Sr(111) on SrO-ended SrTiO3(001) (cubic perovskite structure) was studied in ML-r²SCAN+rVV10, where its vertical distance across the interface equals 2.3 angstrom. W5Si3(101) with a Ga(010) overlayer was studied in ML-r²SCAN+rVV10, where its vertical distance across the interface equals 1.7 angstrom. Within ML-r²SCAN+rVV10, K(110) on BaSO4(001) (baryte structure) is found to have a vertical distance across the interface of 2.1 angstrom. Pd2Si(11−21) with a Sb(0001) overlayer was studied in ML-r²SCAN+rVV10, where its vertical distance across the interface equals 2.1 angstrom. Within ML-r²SCAN+rVV10, Ti-terminated Ti5Si3(10−11) with an Au(111) overlayer is found to have a vertical distance across the interface of 1.5 angstrom. Si-terminated V3Si(111) with a Sb(0001) overlayer was studied in ML-r²SCAN+rVV10, where its vertical distance across the interface equals 1.5 angstrom. Tl(0001) on PdCoO2(01−12) (delafossite structure) was studied in ML-r²SCAN+rVV10, where its vertical distance across the interface equals 1.9 angstrom. Within ML-r²SCAN+rVV10, Ir(001) on TiC(001) (rock salt structure) is found to have a vertical distance across the interface of 1.6 angstrom. Within ML-r²SCAN+rVV10, C49-type TiSi2(111) with a Cu(111) overlayer is found to have a vertical distance across the interface of 1.7 angstrom. Si2N2O(010) with a Pt(111) overlayer was studied in ML-r²SCAN+rVV10, where its vertical distance across the interface equals 1.9 angstrom. Sn(100) on Pt2Si(112) (ThH2 structure) was studied in ML-r²SCAN+rVV10, where its vertical distance across the interface equals 2.3 angstrom. Within ML-r²SCAN+rVV10, MoO2(010) with a NiAl(110) overlayer is found to have a vertical distance across the interface of 1.4 angstrom. Within ML-r²SCAN+rVV10, CdF2(111) with a CoAl(110) overlayer is found to have a vertical distance across the interface of 1.6 angstrom. Na(110) on PtCoO2(01−12) (delafossite structure) was studied in ML-r²SCAN+rVV10, where its vertical distance across the interface equals 1.4 angstrom. Within ML-r²SCAN+rVV10, TiC(001) with a CuZn(110) overlayer is found to have a vertical distance across the interface of 2.1 angstrom. Within ML-r²SCAN+rVV10, Au(111) on Mo5Si3(101) (W5Si3 structure) is found to have a vertical distance across the interface of 1.9 angstrom. Within ML-r²SCAN+rVV10, HfSiO4(101) with a Ta(110) overlayer is found to have a vertical distance across the interface of 2.1 angstrom. Within ML-r²SCAN+rVV10, V(110) on LaPO4(010) (monazite structure) is found to have a vertical distance across the interface of 1.6 angstrom. CaZrO3(001) with a Sc(0001) overlayer was studied in ML-r²SCAN+rVV10, where its vertical distance across the interface equals 1.3 angstrom. HfGeO4(112) with a Pd(111) overlayer was studied in ML-r²SCAN+rVV10, where its vertical distance across the interface equals 1.8 angstrom. Within ML-r²SCAN+rVV10, tetragonal zirconia-type ZrO2(101) with an AgMg(110) overlayer is found to have a vertical distance across the interface of 1.9 angstrom. Within ML-r²SCAN+rVV10, Pd-terminated PdCoO2(0001) with a W(110) overlayer is found to have a vertical distance across the interface of 2.2 angstrom. Pd(001) on CoSi2(111) (fluorite structure) was studied in ML-r²SCAN+rVV10, where its vertical distance across the interface equals 1.6 angstrom. B-terminated ScB2(0001) with a Mg(0001) overlayer was studied in ML-r²SCAN+rVV10, where its vertical distance across the interface equals 1.7 angstrom.